A fitted model's guesses (not first-principles results).

With ML-r²SCAN, we obtain for MgZr5AlGa2 [P3] a single-crystal elastic constant C13 of 56 GPa.
With ML-r²SCAN, we obtain for Ni9Al2As [P4/mmm] a single-crystal elastic constant C13 of 163 GPa.
Calculations on Bi₂NbSc₂ [P-3m1, No. 164] with ML-r²SCAN yield a single-crystal elastic constant C13 of 50 GPa.
Calculations on Ca₅F₂Sb₄Ta [Amm2, No. 38] with ML-r²SCAN yield a single-crystal elastic constant C13 of 31 GPa.
With ML-r²SCAN, we obtain for AlRuTe₄ [P2/m, No. 10] a single-crystal elastic constant C13 of 30 GPa.
Calculations on Ir2(SeO4)3 [R-3] with ML-r²SCAN yield a single-crystal elastic constant C13 of 41 GPa.
With ML-r2SCAN+U, we obtain for AsCrO₆Sr₂ [P2₁/m, No. 11] a single-crystal elastic constant C13 of 99 GPa.
Calculations on Th9Zr9Co4P8 [P2/m] with ML-r²SCAN yield a single-crystal elastic constant C13 of 75 GPa.
With ML-r²SCAN, we obtain for HfNbAs2 [P-3m1] a single-crystal elastic constant C13 of 112 GPa.
Calculations on Nb₈Pd [Fmmm, No. 69] with ML-r²SCAN yield a single-crystal elastic constant C13 of 142 GPa.
With ML-r²SCAN, we obtain for HfInMg₈Rh₄ [P4/mmm, No. 123] a single-crystal elastic constant C13 of 62 GPa.
With ML-r2SCAN+rVV10, we obtain for La3TaN [Pnma] a single-crystal elastic constant C13 of 45 GPa.
With ML-r²SCAN, we obtain for Ir₂Y₉ [Pc, No. 7] a single-crystal elastic constant C13 of 35 GPa.
With ML-r²SCAN, we obtain for Sc6PtBi2 [P-62m] a single-crystal elastic constant C13 of 53 GPa.
Calculations on SrTh7Zn68 [P4/mmm] with ML-r²SCAN yield a single-crystal elastic constant C13 of 60 GPa.
Calculations on Pd2TlP2 [I4/mmm] with ML-r²SCAN yield a single-crystal elastic constant C13 of 69 GPa.